Machine-learning estimates, not calculations

{"formula": "NiSi", "case": "F_Ni–V_Ni pair, orthorhombic", "xc": "ML-estimated r2SCAN", "migration energy [eV]": 2.13}
{"formula": "diamond", "case": "Cl_C substitution paired with an extra, interstitial Na atom", "xc": "ML-predicted HSE06", "equilibrium binding energy at the valence band's top [eV]": -2.46}
{"formula": "wurtzite GaN", "case": "Sr in place of one Ga atom beside C substituting for N", "xc": "estimated HSE06", "remark": "shallow levels aren't counted", "transition level for +2/0 relative to the VBM [eV]": 0.83}
{"formula": "zinc-blende BAs", "case": "Mn interstitial in the 0 charge state", "xc": "ML-estimated r2SCAN", "kinetic barrier to long-range diffusion [eV]": 1.22}
{"formula": "β-Ga2O3", "case": "Mo on Ga's site next to Ni on Ga's site", "xc": "estimated HSE06", "remark": "shallow levels aren't counted", "transition level above valence band (0/-1) [eV]": 3.54}
{"formula": "quartz (SiO2)", "sg": "P3221", "case": "Be_Si substitution next to sodium replacing a silicon atom", "xc": "surrogate HSE06", "remark": "shallow levels aren't counted", "transition level for -2/-3 relative to the VBM [eV]": 4.48}
{"formula": "CuAu-I ordered InGaAs2", "sg": "P-4m2", "case": "complex of a Re_In substitution and Sc on the Ga site, an ordered alloy", "xc": "ML-HSE06", "remark": "shallow levels aren't counted", "position of the +1/0 level above the VBM [eV]": 0.53}
{"formula": "SiC", "case": "interstitially diffusing O, q = -2, 3C", "xc": "surrogate r2SCAN", "activation energy for migration [eV]": 2.43}